Estimates, from a fitted model

Columns: ML-estimated bandgap [eV]; ML-estimated heat conductivity [W/(m K)]; ML-estimated highest Γ-point phonon frequency [cm-1]
Co2GeSe4: 0.80 2.08 290
BaSm2Lu0.05Sc1.95O7 (P42/mnm): 5.00 2.05 703
Cs3Ba4C3S9F5: 3.69 0.82 1236
BiCu2YbO8: 1.45 3.34 723
Cd2CsCl5: 4.81 0.69 295
AlLaBr5O16: 5.29 1.48 930
Ag3Bi6S10I: 0.84 0.395 277
Fe3Nb3O12Sr: 1.58 1.88 832
Rb8SiS6: 3.05 0.66 483
Ga0.79Sb1.21Se0.15: 0.63 2.64 241
BaNa2SiS4: 4.24 1.34 540
Tl5AgSe8: 0.81 0.433 218
Cs2Hf0.04Zr0.96Cl6: 4.79 0.71 331
TaBa2N3: 2.27 2.24 837
KSi2As3 (C2/c): 1.31 4.77 471
Mg0.47Zn0.53O: 4.46 16.2 598